Source of all values: a machine-learned model estimating the named method's output, not calculations or measurements. Some random noise has been added.

With exchange and correlation described by surrogate r2SCAN+rVV10, the relaxed separation work for an interface holding B at 3/4 monolayer coverage between Rh(111) and SiO2(111) (α-cristobalite structure) (remark: this method failed a lab check: a work of adhesion's change between two substrates) is 1.4 J/m2.
Evaluating the neutral-pair binding energy (positive when the pair is more stable than its separate neutral parts) for N at a site normally held by P in the first coordination shell of O at an interstitial site in GaP (F-43m) with surrogate HSE06 gives about 0.8 eV.
Using surrogate HSE06, we find that the pair stabilization energy (energy saved by combining two neutral defects into a neutral complex) for Pd at an interstitial site and the Sr_Si substitutional defect side by side in HfSiO4 is 6.9 eV.
As for the interface between W(110) and N-ended TaN(10-12) (tungsten carbide structure) containing H impurities at 2.3e14 cm⁻² (remark: not checked against measurements), the work of separation with surrogate r2SCAN comes out at 3.07 J/m².
Surrogate r2SCAN separation energy per unit area (after relaxation, impurity kept on the side that minimizes the energy) for the Ti(0001)/AlF3(10-10) (rhombohedral trifluoride structure) junction incorporating a sheet density of 6.7e14 H atoms per cm² (remark: not checked against measurements): 1.2 J/m2.
If you need the interfacial work of separation (both surfaces relaxed, impurity retained by the one that binds it more strongly) for a film of Sn(100) on ZrN(110) (rock salt structure) with 6.2e14 B atoms per square centimetre at the interface (remark: not checked against measurements), surrogate r2SCAN gives 1.44 J/m2.
The relaxed work of separation (impurity left on the energetically preferred surface) for the interface between Y(0001) and Ta-ended Ta2B(001) (CuAl2 structure) containing C at an areal density of 9.0 nm^-2 (remark: this method has passed no lab check, and failed one on pairs that react), according to surrogate r2SCAN+rVV10, is 4.3 J/m².
Turning to substitutional Bi placed at the Ni2P-on-Ge(001) interface (remark: an idealized interface), the surrogate r2SCAN dopant segregation energy amounts to about -2.06 eV.
As for the NiAl(110)/Ta-ended Ta2B(001) (CuAl2 structure) junction incorporating 0.75 ML of Cl (remark: not checked against measurements), the interfacial work of separation with surrogate r2SCAN comes out at 0.9 J/m².
